Values estimated by a neural network (not calculations):

ML-HSE run on In2TeO6 [P-31m] finished: electronic permittivity = 3.90
ML-r²SCAN run on Mg5Tl [P6/mmm], (0001) surface plane finished: surface energy = 0.55 J/m²
ML-r²SCAN run on Ca26Cd9SnO36 [P-4m2], (111) surface plane finished: surface energy = 0.96 J/m²
ML-HSE run on C12H22Ga12Cl12Ge4 [P-1] finished: predicted band gap = 3.48 eV
ML-r²SCAN run on NaHo2Ag3Te5 [Cmcm], temperature: 300 finished: mean lattice thermal conductivity with one isotope of each element at 300 K by the Boltzmann equation in r2SCAN = 0.56 W/(m K)
ML-r2SCAN+rVV10 run on amorphous Si53Ge44Sn3 oxide (remark: a learned potential made the glass) finished: formation energy = -2.38 eV/atom
ML-r2SCAN+rVV10 on a learned potential's paths run on Li2HgSnTe4 [Iba2], Li_{i} diffusion, path: the easiest finished: migration barrier = 0.35 eV
ML-r²SCAN run on Nb12PtAl3 [Pmmm] finished: plasma frequency = 2.76 eV